Crystal	Symmetry	System	Theory	Remark	Result
Rb2NaInAs2	Ibam	-	ML-r2SCAN+rVV10	without LO-TO splitting	highest optical phonon frequency at Γ 210 cm-1
HgSO4·3H2O	Cc	-	ML-r2SCAN+rVV10	-	effective hole mass 6.3 m0
crystalline Ta3Be on amorphous HfO2 with 7 O/nm² between them	-	-	ML-DFT (r2SCAN)	a learned potential made the glass	rigid work of separation 2.80 J/m2
In0.5Al0.5As0.9375Sb0.0625/SiGe (9.375% Ge) heterojunction on Ge(110)	-	-	ML-HSE06 + spin-orbit coupling	this method failed a lab check	valence-band edge of In0.5Al0.5As0.9375Sb0.0625 above that of Si0.90625Ge0.09375 0.12 eV
Ra4SbAsO(20-21) surface	P63mc	-	ML-r2SCAN+rVV10	-	valence band maximum below the vacuum level 2.49 eV
melt-quenched amorphous Te0.67Si0.24Ge0.09	-	-	ML-hybrid DFT (HSE06)	a learned potential made the glass	predicted Eg excluding tail states 1.59 eV
P6/mmm YGa2(11-20) on Pnma BaCl2(001)	-	-	ML-r2SCAN+rVV10 with HSE06 band edges	this method failed a lab check	barrier height ΦBn 2.03 eV
BaZrO3(110) deposited on NaF(100)	-	-	ML-r2SCAN+rVV10	this method failed a lab check	interface separation energy 0.60 J/m2
4H SiC(11-20) on top of LaCuOSe(102)	-	-	ML-r2SCAN+rVV10 with HSE06 band edges	-	valence-band edge of SiC above that of LaCuOSe -0.42 eV
ZrTe2/monolayer h-BN junction	-	-	ML-r2SCAN+rVV10 with HSE06 band edges	this method failed a lab check	barrier height ΦBn 3.85 eV
GeSe	Cmcm	(111) surface	ML-r2SCAN+D4	-	electron work function 4.67 eV
orthorhombic silver gallium sulfide	-	silver-site strontium, in the growth environment that most promotes this defect	ML-r2SCAN with HSE06 band edges	further charges may be stable	formation energy ΔEf with the Fermi level at the center of the bandgap 1.14 eV